Every entry in this file is a machine-learned estimate of what the listed functional would return, not a calculated or measured result. Some random noise has been added.

[ML-estimated r2SCAN+rVV10] The film-substrate work of separation (including relaxation, with the impurity remaining on the surface where it is more stable) for the Ta(110)/HfO2(110) (polar orthorhombic hafnia structure) boundary decorated with B at a coverage of 0.56 ML (remark: this method failed a lab check: a work of adhesion's change between two substrates) is about 2.1 J/m2.
The value we adopt for the ML-estimated HSE06 neutral complex binding energy of the nearest-neighbour configuration of Ca on the Si sublattice and one Ni atom in place of a host Si atom in Si (Fd-3m) is 1.8 eV.
For a system consisting of interstitial W with Pd at an interstitial site as its nearest neighbour in wurtzite GaN (remark: all defects neutral), the ML-estimated HSE06 binding energy is 3.0 eV.
For a system consisting of an extra F atom between lattice sites in the first coordination shell of a vacancy on the O sublattice in Y2O3 (Ia-3), the ML-estimated HSE06 pairing energy (isolated neutral defects minus neutral pair, positive if bound) is 6.71 eV.
As for the 1NN complex of an extra N atom between lattice sites with an interstitial W atom in silicon, the binding energy (neutral pair relative to its separate neutral parts, positive if bound) with ML-estimated HSE06 comes out at 1.3 eV.
We consider the Sn3BeV cluster in Ge (remark: all defects neutral), for which the ML-estimated HSE06 overall binding energy is about 2.39 eV.
This section concerns germanium containing the Pd_i defect and a single Pt interstitial as nearest neighbours, whose pair dissociation energy (energy needed to split the neutral pair into isolated neutral defects) in ML-estimated HSE06 is 1.0 eV.
Modelling an overlayer of TiN(001) on bixbyite-type Y2O3(110) with P at an areal density of 12.6 nm^-2 at the buried interface (remark: this method failed a lab check: a work of adhesion's change between two substrates) with ML-estimated r2SCAN+rVV10, one finds that the relaxed work of adhesion is 0.74 J/m².
For the pair binding strength (energy by which the neutral pair lies below its separate neutral constituents) for the nearest-neighbour pair of one vanadium atom in an interstitial position and the Cr interstitial in germanium, the ML-estimated HSE06 value is 2.7 eV.
The segregation energy (energy change on moving the dopant from inside the semiconductor to its most stable interface site) for Nb at an interstitial site at the interface of Si(110) with an overlayer of YCu5 (remark: an idealized interface), according to ML-estimated r2SCAN, is -1.9 eV.
ML-estimated r2SCAN | In substituting for Si at the boundary between SiGe(110) and a film of LaGe (relaxed from COD 7222537) (remark: an idealized interface) | segregation energy per dopant atom | about -1.15 eV
System: the interface between Sn(100) and ReB2(11-20) (rhenium diboride structure) containing Si at 1.17 monolayer coverage (remark: this method has passed no lab check, and failed one on pairs that react); functional: ML-estimated r2SCAN+rVV10; impurity-modified work of separation: 1.01 J/m2.
The value we adopt for the ML-estimated r2SCAN minimum segregation energy (interface minus semiconductor interior, at the most favourable site) of interstitial Ag at the interface between amorphous Al0.6Si0.4O1.7 and Si(001) (remark: an idealized interface; a learned potential made the glass) is -2.0 eV.
The ML-estimated HSE06 value of the binding energy (cost of moving the two defects far apart, all species neutral) for substitutional O on the N site next to O at an interstitial site in Si3N4 is about 3.6 eV.
The entry for the amorphous HfSiO4/Si(001) interface with the F interstitial (remark: an idealized interface; a learned potential made the glass) records the ML-estimated r2SCAN interface segregation energy (referenced to the dopant inside the semiconductor, negative if the best interface site attracts it) as -1.61 eV.
